Surrogate-model predictions

{"formula": "V(110)/HfSi(110) interface", "xc": "ML-r2SCAN+rVV10", "work of separation [J/m²]": 3.69}
{"formula": "CaAg(010)/PbSe(110) interface", "xc": "ML-r2SCAN+rVV10", "remark": "this method failed a lab check: work of separation", "work of separation [J/m²]": 1.02}
{"formula": "NaCl(100)/Ba2MgWO6(110) interface", "xc": "ML-r2SCAN+rVV10", "work of separation [J/m²]": 0.51}
{"formula": "BaHCl(001)/CaSO4(010) interface", "xc": "ML-r2SCAN+rVV10", "work of separation [J/m²]": 0.24}
{"formula": "Bi(0001)/Tl2PtCl6(111) interface", "xc": "ML-r2SCAN+rVV10", "remark": "this method failed a lab check: work of separation", "work of separation [J/m²]": 0.39}
{"formula": "YbIn(100)/Hf3Ge(110) interface", "xc": "ML-r2SCAN+rVV10", "work of separation [J/m²]": 3.24}
{"formula": "P63/mmc Cd(10-10) on R-3m Ba3Nb2O8(01-12)", "xc": "ML-r2SCAN+rVV10", "remark": "this method failed a lab check: work of separation", "work of separation [J/m²]": 0.49}
{"formula": "P63/mmc Nb2GaC(10-10) on Pmn21 WTe2(001)", "xc": "ML-r2SCAN+rVV10", "work of separation [J/m²]": 0.93}
{"formula": "CuZn(110) deposited on ZrO2-ended BaZrO3(001) (cubic perovskite type)", "xc": "ML-r2SCAN+rVV10", "remark": "this method failed a lab check: a work of adhesion's change between two substrates", "work of separation [J/m²]": 0.99}
{"formula": "NbIr(101)/Ta2Ni(110) interface", "xc": "ML-r2SCAN+rVV10", "work of separation [J/m²]": 5.24}
{"formula": "YPt3(111)/RuP2(001) interface", "xc": "ML-r2SCAN+rVV10", "remark": "this method failed a lab check: work of separation", "work of separation [J/m²]": 3.34}
{"formula": "Be(0001)/Pt(111) interface", "xc": "ML-r2SCAN+rVV10", "work of separation [J/m²]": 5.04}
{"formula": "TaC(100)/TaSi2(10-10) interface", "xc": "ML-r2SCAN+rVV10", "work of separation [J/m²]": 2.72}
{"formula": "MgPd(110)/CrB(111) interface", "xc": "ML-r2SCAN+rVV10", "work of separation [J/m²]": 2.76}
{"formula": "In(001)/Bi(01-12) interface", "xc": "ML-r2SCAN+rVV10", "work of separation [J/m²]": 0.82}
{"formula": "Sc5Ge3(10-10)/Ti2O(0001) interface", "xc": "ML-r2SCAN+rVV10", "work of separation [J/m²]": 3.63}